Machine-learning estimates for real and hypothetical materials:

| crystal | space group | system | functional | result |
|---|---|---|---|---|
| La10In3Te3 | P-62m | - | ML-r2SCAN | reflectance at 633 nm 53 % |
| aluminium tantalate | Pnc2 | - | ML-r2SCAN | largest piezoelectric energy harvesting (PEH) figure of merit 18.2 GPa |
| Cs<sub>2</sub>P<sub>2</sub>S<sub>6</sub> | Immm | - | ML-r2SCAN+rVV10 shifted to the HSE06 gap | maximum theoretical PV efficiency for a 0.5-micrometer-thick absorber (direct absorption only) 3 % |
| Fe<sub>6</sub>In<sub>6</sub>Y | Immm | - | ML-r2SCAN | vibrational contribution to the free energy at 298 K -30 meV per atom |
| Ni<sub>4</sub>P<sub>2</sub>Zn | P4<sub>2</sub>/mnm | - | ML-r2SCAN | reflectance at 550 nm 50 % |
| IrSr<sub>3</sub>Zn<sub>2</sub> | Pnma | neutral Ir-site vacancy (VIr) | ML-r2SCAN | change in net spin moment caused by a single vacancy 0.00 μB |
| IrMn<sub>2</sub>P<sub>5</sub> | P-3m1 | - | ML-r2SCAN | μ_0M_s 0.01 T |
| BaSm2Hf3O10 | Cmcm | - | ML-r2SCAN shifted to the HSE06 gap | photon energy hν at the 1 per micron onset of direct absorption 6.0 eV |